{"formula": "trigonal ordered HgTe₀.₅Se₀.₅", "sg": "P3₁12", "xc": "ML-r2SCAN and r2SCAN+rVV10", "static permittivity": 29}
{"formula": "orthorhombic Cs₂AuBi", "sg": "Cmme", "case": "at T = 300 K", "xc": "ML-r2SCAN", "isotopically pure lattice thermal conductivity [W/(m K)]": 0.4}
{"formula": "Ge₀.₂₅Si₀.₇₅–Ge₀.₅Si₀.₅ heterointerface, strained to GaAs₀.₂₅P₀.₇₅ (110)", "xc": "ML-HSE06 + SOC", "remark": "this method failed a lab check", "electron barrier from the first layer into the second [eV]": 0.0}
{"formula": "trigonal FeSeF₇", "sg": "P3̄m1", "xc": "ML-HSE06", "predicted band gap [eV]": 4.3}
{"formula": "Rb3Sr2PaS6", "sg": "C2/m", "xc": "ML-r2SCAN+rVV10", "predicted band gap [eV]": 2.4}
{"formula": "rhombohedral Cs₂KPu₃Cl₁₅", "sg": "R3m", "xc": "ML-r2SCAN+U+rVV10", "mean electron mass [electron masses]": 22}
{"formula": "amorphous Sb₅Se₁₁S₈₄", "xc": "ML-r2SCAN+D3", "remark": "a learned potential made the glass", "formation energy [eV/atom]": 0.0}
{"formula": "amorphous Si₀.₄₉Hf₀.₂₈B₀.₂₃O₁.₅₉N₀.₁₉₇", "xc": "ML-r2SCAN+rVV10", "remark": "a learned potential made the glass", "density [g/cm³]": 4.2}
{"formula": "orthorhombic YMg₂TaP₄", "sg": "Pmn2₁", "xc": "ML-r2SCAN", "hole mass [m_e]": 1.1}
{"formula": "Zr3Ir on AlN(10-10)", "xc": "ML-r2SCAN with HSE06 band edges", "remark": "this method failed a lab check", "electron barrier [eV]": 2.6}
{"formula": "cubic TiIrAl₃", "sg": "Pm3̄m", "xc": "ML-r2SCAN", "plasma frequency [eV]": 2.8}
{"formula": "amorphous Nb67Zr20Ti13 oxide", "xc": "ML-r2SCAN with HSE06's shift", "remark": "a learned potential made the glass; this method failed a lab check", "predicted Tauc gap [eV]": 4.2}